# Approximate values from a learned model for known or invented materials (not calculations)

film of Cu3TaS4 (110) [P-43m] on RbSmO2 (0001) [R-3m] by ML-r²SCAN+rVV10 (remark: this method failed a lab check) -> work of separation 0.62 J/m^2
PtIn2 (111) [Fm-3m]/AgCu2PS4 (110) [Pmn2_1] by ML-r²SCAN+rVV10 with HSE06 band edges (remark: this method failed a lab check) -> Schottky barrier to the conduction band 1.37 eV
V8Al4CN3 in P-3m1, trigonal by ML-r²SCAN -> bulk modulus B 184 GPa
Zn0.125Cd0.875Se/AlAs0.5Sb0.5 on In0.25Al0.75Sb(110) by ML-HSE06+SOC (remark: this method failed a lab check) -> CBO (AlAs0.5Sb0.5 − Zn0.125Cd0.875Se) 0.87 eV
BaCu2Sb3 in I4/mmm, tetragonal by ML-r²SCAN+rVV10 -> estimated Eg 0.00 eV
C8H12Br2O4 in P21/c, F on O's site by ML-r²SCAN+rVV10 with HSE06 band edges (remark: further charges may be stable) -> donor level (1+/0) above Ev 2.28 eV
NiGe on top of GaN (0001) by ML-r²SCAN with HSE06 band edges (remark: this method failed a lab check) -> Schottky barrier to the conduction band 1.18 eV
Cu24ZrMn3Mo4Se32 in I-42m, tetragonal by ML-r²SCAN -> bulk modulus B 41.2 GPa
Ca2YMgNi in Cmcm, orthorhombic by ML-r²SCAN -> ρ(300 K) 35.8 μΩ·cm
Ag3SbTe4 in Pmn2_1, orthorhombic by ML-r²SCAN+rVV10 -> E_f -0.02 eV per atom
NiHf3O8 in P321, trigonal by ML-r²SCAN+U and HSE06 -> ε(0) 21.4
InxAl1−xAs (x = 0.4375)/In0.75Ga0.25As0.0625P0.9375 heterojunction grown on InP(001) by ML-HSE06+SOC (remark: this method failed a lab check) -> VBO (In0.4375Al0.5625As − In0.75Ga0.25As0.0625P0.9375) 0.04 eV
Pr3RuCl3 in Pnma by ML-r²SCAN+rVV10 (remark: 4f levels left out) -> estimated Eg 0.00 eV
C15H9BrN2O in P21/m by ML-r²SCAN -> optical dielectric constant 3.36
crystalline W3AlN4 on amorphous SiO2 by ML-r²SCAN (remark: a learned potential made the glass; this method failed a lab check) -> effective work function 4.25 eV
Mg2NbV2In in P4/mmm, tetragonal by ML-r²SCAN -> estimated Eg 0.00 eV